Machine-learning estimates, not calculations

α-Al2O3 (space group #167), complex formed by a missing Al atom and Ni incorporated on the Al sublattice (V_Al–Ni_Al) | ML-predicted HSE06 | pair binding energy (> 0 is attractive) for (Ni_Al–V_Al)[+] formed from Ni_Al[0] + V_Al[+] 1.03 eV
diamond cubic Si (space group Fd-3m), interstitial C next to interstitial Cr | estimated HSE06 | pair binding energy (> 0 is attractive) for neutral defects 2.21 eV
CuAu-I ordered In0.5Ga0.5As, complex formed by Zr incorporated on the In sublattice and Sc incorporated on the Ga sublattice (Zr_In–Sc_Ga), ordered alloy | surrogate HSE06 | pair binding energy (> 0 is attractive) for Fermi level in the middle of the gap 0.02 eV
monoclinic ordered Hf0.5Zr0.5O2 (space group #7), complex formed by a missing Zr atom and La incorporated on the Hf sublattice (V_Zr–La_Hf), ordered alloy | surrogate HSE06 | pair binding energy (> 0 is attractive) for neutral defects 1.34 eV
m-ZrO2, complex formed by the N interstitial and Mg incorporated on the Zr sublattice (N_i–Mg_Zr) | ML-estimated HSE06 | pair binding energy (> 0 is attractive) for (Mg_Zr–N_i)[+] formed from Mg_Zr[-] + N_i[2+] 2.55 eV
4H-SiC, complex formed by Sc incorporated on the Si sublattice and Al incorporated on the C sublattice (Sc_Si–Al_C) | ML-HSE06 | pair binding energy (> 0 is attractive) for Fermi level at the conduction band minimum -0.89 eV
sinoite (Si2N2O), complex formed by the Cu interstitial and F incorporated on the N sublattice (Cu_i–F_N) | surrogate HSE06 | pair binding energy (> 0 is attractive) for neutral defects 1.87 eV
argutite (GeO2), complex formed by La incorporated on the Ge sublattice and La incorporated on the Ge sublattice (La_Ge–La_Ge) | ML-predicted HSE06 | pair binding energy (> 0 is attractive) for (La_Ge–La_Ge)[0] formed from La_Ge[0] + La_Ge[0] 0.9 eV
2H-MoS2 (space group #194), complex formed by the Na interstitial and In incorporated on the Mo sublattice (Na_i–In_Mo) | ML-HSE06 | pair binding energy (> 0 is attractive) for (In_Mo–Na_i)[-] formed from In_Mo[2-] + Na_i[+] 0.82 eV
beta-Ga2O3 (space group C2/m), Sc on Ga's site next to Zr on Ga's site | ML-predicted HSE06 | pair binding energy (> 0 is attractive) for neutral defects 0.08 eV
zinc-blende AlAs (space group F-43m), Li on Al's site next to Ni on Al's site | ML-predicted HSE06 | pair binding energy (> 0 is attractive) for (Li_Al–Ni_Al)[0] formed from Li_Al[0] + Ni_Al[0] 0.42 eV
orthorhombic Hf1 O2 (space group #29), complex formed by Ta incorporated on the Hf sublattice and Sc incorporated on the Hf sublattice (Ta_Hf–Sc_Hf) | ML-estimated HSE06 | pair binding energy (> 0 is attractive) for (Sc_Hf–Ta_Hf)[5-] formed from Sc_Hf[-] + Ta_Hf[4-] -0.42 eV
cubic Mg1 O1 (space group #225), complex formed by P incorporated on the O sublattice and Cd incorporated on the Mg sublattice (P_O–Cd_Mg) | estimated HSE06 | pair binding energy (> 0 is attractive) for neutral defects 0.48 eV
cubic Y2O3 (space group #206), complex formed by Sr incorporated on the Y sublattice and Ga incorporated on the Y sublattice (Sr_Y–Ga_Y) | ML-estimated HSE06 | pair binding energy (> 0 is attractive) for Fermi level at the conduction band minimum -0.36 eV
3C-GaP, complex formed by a missing Ga atom and C incorporated on the P sublattice (V_Ga–C_P) | ML-HSE06 | pair binding energy (> 0 is attractive) for neutral defects 1.02 eV
zinc-blende GaAs (space group F-43m), Mg on Ga's site next to interstitial F | ML-predicted HSE06 | pair binding energy (> 0 is attractive) for (Mg_Ga–F_i)[2-] formed from Mg_Ga[-] + F_i[-] 0.01 eV
fluorite CaF2, complex formed by the Co interstitial and C incorporated on the F sublattice (Co_i–C_F) | surrogate HSE06 | pair binding energy (> 0 is attractive) for (C_F–Co_i)[2-] formed from C_F[2-] + Co_i[0] 1.1 eV
wurtzite GaN (space group #186), complex formed by the Cr interstitial and B incorporated on the Ga sublattice (Cr_i–B_Ga) | estimated HSE06 | pair binding energy (> 0 is attractive) for neutral defects 1.29 eV
low quartz (SiO2), complex formed by a missing O atom and Li incorporated on the Si sublattice (V_O–Li_Si) | ML-estimated HSE06 | pair binding energy (> 0 is attractive) for (Li_Si–V_O)[+] formed from Li_Si[-] + V_O[2+] 5 eV
rhombohedral LaAlO3 (space group R-3c), Ba on Al's site next to Zn on Al's site | ML-HSE06 | pair binding energy (> 0 is attractive) for Fermi level in the middle of the gap -0.05 eV
cubic InP (space group #216), complex formed by a missing P atom and Cl incorporated on the P sublattice (V_P–Cl_P) | estimated HSE06 | pair binding energy (> 0 is attractive) for (Cl_P–V_P)[0] formed from Cl_P[+] + V_P[-] 0.77 eV
zincblende Si0.5Ge0.5, complex formed by the F interstitial and Re incorporated on the Ge sublattice (F_i–Re_Ge), ordered alloy | ML-HSE06 | pair binding energy (> 0 is attractive) for (Re_Ge–F_i)[0] formed from Re_Ge[+] + F_i[-] 0.78 eV
2H-WS2 (space group #194), complex formed by Ti incorporated on the W sublattice and Mg incorporated on the W sublattice (Ti_W–Mg_W) | ML-HSE06 | pair binding energy (> 0 is attractive) for Fermi level at the valence band maximum 0.65 eV
cubic diamond (C), complex formed by a substitutional Pd impurity and a substitutional N impurity (Pd_C–N_C) | estimated HSE06 | pair binding energy (> 0 is attractive) for neutral defects 4 eV